Surrogate-model predictions

Crystal & Symmetry & Case & Theory & Remark & Result \\
\hline
alpha-Al2O3 & R-3c & complex of a Ga_O substitution and zirconium replacing an aluminum atom & ML-HSE06 & - & binding energy of the +1 complex 0.89 eV \\
α-quartz SiO2 & - & nearest-neighbor pair of yttrium substituting for silicon and yttrium on the silicon site & estimated HSE06 & - & binding energy (positive if they attract) (Y_Si(-1) + Y_Si(-1) → Y_Si–Y_Si(-2)) -0.83 eV \\
polar orthorhombic HfO2 & - & Te at a site normally held by O paired with the W_Hf substitutional defect at nearest-neighbour distance & ML-estimated HSE06 & shallow levels aren't counted & charge transition level (-4/-6) below the conduction band minimum 0.26 eV \\
3C-SiC & F-43m & Be_Si-Mn_i complex & surrogate HSE06 & - & neutral-state association energy 4.44 eV \\